Ag2HgGeTe2S2 (C2), Ag vacancy, in the growth that favours it most
functional: ML-r²SCAN+rVV10 with HSE06 band edges
remark: further charges may be stable
formation energy with Fermi level in mid gap: 0.29 eV

Ce₂Br₅F (Pm, No. 6)
functional: ML-r²SCAN+U
formation energy: -2.62 eV per atom

amorphous NiMgSi (atomic ratio Ni:Mg:Si = 41:26:33)
functional: ML-DFT (r2SCAN)
remark: a learned potential made the glass
density: 4.74 g/cm³

Rb3MnRh2Sn4O14 (P-1), (001) surface
functional: ML-DFT (r2SCAN)
surface energy: 0.32 J/m²

a-Al₂O₃/CuRe interface
functional: ML-DFT (r2SCAN)
remark: a learned potential made the glass
unrelaxed work of separation: 1.29 J/m²

P42/mnm Ti2N(110) on F-43m AlAs(110)
functional: ML-r²SCAN+rVV10 with HSE06 band edges
remark: this method failed a lab check
electron barrier: 0.85 eV

P-3m1 SnS2(0001) on P42/mbc PdSe(001)
functional: ML-r²SCAN+rVV10 with HSE06 band edges
valence offset (film less substrate): -1.40 eV

BeGaAlTe₃Se (P1, No. 1)
functional: ML-r²SCAN and r²SCAN+rVV10
electronic permittivity: 7.65

CaSnN₂ (Fd3̄m, No. 227), Cr replacing Sn (Cr_Sn)
functional: an ML model of the study of a defect (r²SCAN, against HSE06's band edges, with one trapped carrier's self-interaction removed)
remark: further charges may be stable
defect's formation energy in mid-gap, under the growth that favours it: 1.04 eV

MgSnO (P4/mmm, No. 123)
functional: ML-r²SCAN+rVV10
plasma frequency: 6.86 eV

Sr2AlSiP (P21/m)
functional: ML-hybrid DFT (HSE06)
estimated band gap: 0.53 eV

Pm-3n Cr3Si(100) on P42/mnm Bi2MgO6(101)
functional: ML-r²SCAN+rVV10
remark: this method failed a lab check
work of separation: 5.64 J/m²

CsHf6Zr3Al6N6 (P-31m)
functional: ML-DFT (r2SCAN)
estimated band gap: 0.00 eV

NbAg₃Te₂O₂ (P2₁, No. 4)
functional: ML-DFT (r2SCAN)
bulk modulus: 41.4 GPa

amorphous Si60Al30Ge10 oxide
functional: ML-r²SCAN+rVV10
remark: a learned potential made the glass
Young's modulus: 73 GPa

CsY₂Ag₃Te₅ (Cmcm, No. 63), neutral Te-site vacancy (V_Te), Te-rich
functional: ML-r²SCAN+rVV10
formation energy: 2.25 eV

Ga₃Al₃O₈ (Cm, No. 8)
functional: ML-hybrid DFT (HSE06)
electronic permittivity: 3.42

CaGa₂SnN₄ (I4̄2m, No. 121), temperature: 300
functional: ML-DFT (r2SCAN)
mean lattice thermal conductivity with one isotope of each element at 300 K by the Boltzmann equation in r2SCAN: 24.5 W/(m K)

AgGa₂PSe₂ (C2, No. 5), antisite Se on the P sublattice (Se_P)
functional: ML-hybrid DFT (HSE06)
remark: further charges may be stable
transition level above valence band (+1/0): 1.36 eV

a-Al₂O₃/Os₃Si interface
functional: ML-DFT (r2SCAN)
remark: a learned potential made the glass; this method failed a lab check
effective work function: 4.50 eV

In13I17 (C2)
functional: ML-r²SCAN+D4
estimated band gap: 1.54 eV

β-(AlₓGa₁₋ₓ)₂O₃ (x = 0.25)/β-Al₀.₂₅In₀.₂₅Ga₁.₅O₃ heterostructure on a (2̄01) β-AlIn₀.₅Ga₀.₅O₃ substrate
functional: an ML model of a dielectric-dependent hybrid+SOC
remark: this method failed a lab check
electron barrier from the first layer into the second: -0.18 eV

amorphous Si41Te33Se26
functional: an ML model of a learned potential
density: 3.67 g/cm³

DyZnGa₅ (P4/mmm, No. 123)
functional: ML-DFT (r2SCAN)
bulk modulus: 73 GPa